| formula | functional | valence-band edge of the film above that of the substrate [eV] |
|---|---|---|
| LaCuO2(01-12)/CsO(010) heterostructure | ML-r2SCAN+rVV10 with HSE06 band edges | -0.85 |
| Fm-3m MgO(100) on C2/m Al2O3(100) | ML-r2SCAN+rVV10 with HSE06 band edges | 0.32 |
| Cc Ga2S3(010) on I4/mmm Sr3Ti2O7(001) | ML-r2SCAN+rVV10 with HSE06 band edges | 1.04 |
| Sb2S3(101)/AlGaAs2(001) [zincblende (100)] heterostructure | ML-r2SCAN+rVV10 with HSE06 band edges | -1.11 |
| MoO3(100)/Sr2PdO3(001) heterostructure | ML-r2SCAN+rVV10 with HSE06 band edges | -1.89 |
| ScVO4(101)/Ba3P14(010) heterostructure | ML-r2SCAN+rVV10 with HSE06 band edges | -2.53 |
| TiO2(112) [I41/amd]/BiAlO3(11-20) heterostructure | ML-r2SCAN+rVV10 with HSE06 band edges | -0.37 |
| Rb2HgO2(001)/hexagonal MoS2(0001) heterostructure, lattice match 2 | ML-r2SCAN+rVV10 with HSE06 band edges | 0.46 |
| SnO(001)/K2HgO2(001) heterostructure | ML-r2SCAN+rVV10 with HSE06 band edges | 0.40 |
| Im-3 IrP3(110) on R-3m BaNiF6(10-10) | ML-r2SCAN+rVV10 with HSE06 band edges | 3.83 |
| ZnSiAs2(100)/WSe2(0001) heterostructure | ML-r2SCAN+rVV10 with HSE06 band edges | -0.13 |
| F-43m GaSb(110) on R-3c Ga2O3(01-12) | ML-r2SCAN+rVV10 with HSE06 band edges | 3.76 |